In place of calculations or measurements, all entries below give a machine-learned model's estimate of what the named method would yield. Some random noise has been added.

With exchange and correlation described by estimated r2SCAN+rVV10, the work of separation for rock salt-type ZrN(001) coated with Ag(111), with N impurities at 1.4e15 cm⁻² at the boundary (remark: this method has passed no lab check, and failed one on pairs that react) is 0.8 J/m².
Within estimated r2SCAN, the segregation energy (dopant energy at the best interface site minus that inside the semiconductor) for substitutional P at an interface site in the RhSn2/Si(001) stack (remark: an idealized interface) comes to -0.7 eV.
We consider one Cr atom in an interstitial position in the first coordination shell of Zr occupying one Hf site in polar orthorhombic HfO2, for which the estimated HSE06 neutral-pair binding energy (positive when the pair is more stable than its separate neutral parts) is 1.0 eV.
Question: For the N_i defect attached to a vacancy with two Ga on neighbouring lattice sites in silicon, what is the trap binding energy (last interstitial only, all species neutral, positive if trapped) in estimated HSE06? Answer: 4.5 eV.
